Output of a DFT surrogate for known or invented materials

According to ML-r2SCAN, ZrGe2O4 in P42/mbc (at 300 K) has a coherence contribution to lattice thermal conductivity in percent of 7.0.

At the ML-r2SCAN+rVV10 level, Rb2CdGeS4 in Pca21 (at 300 K) shows a lattice contribution to the thermal diffusivity of 0.45 mm²/s.

At the ML-r2SCAN+U level, NiVSbS6 in P-31c shows a modulus of elasticity in tension of 68 GPa.

At the ML-r2SCAN level, CrNiMg<sub>3</sub> in Cmcm, #63 shows an elastic constant C<sub>66</sub> of 55.6 GPa.

According to ML-r2SCAN, Li<sub>5</sub>Pd<sub>3</sub> in I4/mcm, #140 has a min. plasma freq. of 4.11 eV.

According to ML-r2SCAN, ScInCO in P6<sub>3</sub>mc, #186 has a frequency of the strongest IR mode of 419 cm⁻¹.

At the ML-r2SCAN level, AgCu4Ga in Amm2 shows an interband ε<sub>2</sub> at 1.25 eV of 18.2.

At the ML-r2SCAN level, BeSnAsP in Cc, #9 (absolute temperature 300 K) shows a coherence contribution to lattice thermal conductivity in percent of 0.0.

At the ML-r2SCAN+U and HSE06 level, CuVOCl<sub>4</sub> in Fdd2, #43 shows an ionic dielectric constant of 2.14.

At the ML-r2SCAN with spin–orbit coupling level, LiZn(NH3)2(BH4)3 in P63/m shows a VB spin-splitting coefficient α of 0.0000 eV Å.

According to ML-r2SCAN, V<sub>3</sub>In<sub>13</sub>GaSbPt<sub>36</sub> in I4, #79 has a min. plasma freq. of 1.79 eV.